Estimated by a model fitted to DFT

| Crystal | Theory | Remark | Work per unit area to separate the interface into two free surfaces [J/m²] |
|---|---|---|---|
| TiSe2(0001) on top of NdAlO3(0001) | ML-estimated r2SCAN+rVV10 | this method failed a lab check: work of separation | 0.43 |
| WC(10-11) on top of CeO2(111) | ML-estimated r2SCAN+rVV10 | this method failed a lab check: work of separation | 2.64 |
| Pnma Sr2Si(001) on P4/mmm Ca3BN3(110) | ML-estimated r2SCAN+rVV10 | - | 1.13 |
| Fm-3m ZrB12(111) on Fd-3m HfW2(111) | ML-estimated r2SCAN+rVV10 | - | 8.16 |